formula; space group; system; functional; remark; result
amorphous Si20Ge26Se24Ta30; -; -; ML-r2SCAN; a learned potential made the glass; ε(0) 17.9
TiPr₂O₅(001) surface; Pnma, No. 62; from the bulk band edges; ML-r2SCAN; 4f levels left out; valence band maximum below the vacuum level 5.50 eV
amorphous Ti29Te52S19; -; -; ML-r2SCAN with HSE06's shift; "a learned potential made the glass; this method failed a lab check"; estimated optical band gap (Tauc) 1.11 eV
melt-quenched amorphous 87MgO·13HfO₂; -; -; ML-r2SCAN+rVV10; a learned potential made the glass; Young's modulus 131 GPa
TaZrBaTlO₆; R3m, No. 160; -; ML-r2SCANh; without LO-TO splitting; ω_max(Γ) 856 cm⁻¹
crystalline AlHf on amorphous Al2O3 with 7 O/nm² between them; -; -; ML-r2SCAN; "a learned potential made the glass; this method failed a lab check"; Φm,eff 3.40 eV
VMnLiF₆(100) surface; P4₂nm, No. 102; from the bulk band edges; ML-r2SCAN+U; -; valence band maximum below the vacuum level 6.59 eV
HfFe2O4; Imma; -; ML-r2SCAN; -; K0 167 GPa